- Ba₂AuGa₃ (P6₃/mmc, #194): ML-r²SCAN highest plasma frequency 3.6 eV
- CaLaZn3SnPd4 (P-4m2): ML-r²SCAN highest plasma frequency 4.8 eV